Surrogate-model predictions

## film of P-3m1 erbium oxyselenide (0001) on Pm-3m strontium titanate (100)
ML-predicted r2SCAN+rVV10 results
interfacial work of separation: 1.41 J/m2

## film of I4/mcm ditantalum boride (001) on Imm2 copper germanium telluride (010)
ML-predicted r2SCAN+rVV10 results
interfacial work of separation: 2.58 J/m2

## Pnma Cr3C(011) on I41md TaAs(103)
ML-predicted r2SCAN+rVV10 results
interfacial work of separation: 3.57 J/m2

## Pm-3m PdCu3(110) on I-42d CuAlTe2(110)
ML-predicted r2SCAN+rVV10 results
remark: this method failed a lab check: work of separation
interfacial work of separation: 1.75 J/m2

## film of R-3m RbLaSe₂(0001) on I4/mmm dysprosium oxytelluride (103)
ML-predicted r2SCAN+rVV10 results
interfacial work of separation: 0.26 J/m2

## film of I4/mcm cobalt distannide (110) on I4₁/amd NbBO₄(110)
ML-predicted r2SCAN+rVV10 results
remark: this method failed a lab check: work of separation
interfacial work of separation: 0.96 J/m2

## film of P6₃/mcm Zr₅Ge₃(0001) on Pm-3m HoHg(111)
ML-predicted r2SCAN+rVV10 results
interfacial work of separation: 2.73 J/m2

## film of P6/mmm yttrium diboride (10-11) on P-4m2 InGaP₂(100) [zincblende (110)]
ML-predicted r2SCAN+rVV10 results
remark: this method failed a lab check: work of separation
interfacial work of separation: 1.72 J/m2

## film of Pcca BiGaO₃(010) on P-6m2 gallium selenide (0001)
ML-predicted r2SCAN+rVV10 results
interfacial work of separation: 0.24 J/m2

## Fd-3m SrPd2(110) on P6222 CrSi2(10-10)
ML-predicted r2SCAN+rVV10 results
remark: this method failed a lab check: work of separation
interfacial work of separation: 3.16 J/m2

## film of Cmc2₁ dicesium trisulfide (010) on P4mm barium titanate (100)
ML-predicted r2SCAN+rVV10 results
interfacial work of separation: 0.69 J/m2

## film of Pnma YCuS₂(001) on P-3m1 BaMg₂As₂(0001)
ML-predicted r2SCAN+rVV10 results
interfacial work of separation: 0.66 J/m2

## film of F-43m aluminum phosphide (110) on Cmcm tin selenide (010)
ML-predicted r2SCAN+rVV10 results
interfacial work of separation: 0.42 J/m2

## film of P4₂/n silver orthosilicate (111) on P3₁21 beryllium fluoride (10-10)
ML-predicted r2SCAN+rVV10 results
interfacial work of separation: 0.87 J/m2

## film of P-3m1 Ni₂In₃(10-10) on Pm-3m FeNi₃(100)
ML-predicted r2SCAN+rVV10 results
interfacial work of separation: 3.5 J/m2

## Pm-3m Mg3NF3(100) on R-3m RbLuSe2(0001)
ML-predicted r2SCAN+rVV10 results
interfacial work of separation: 0.22 J/m2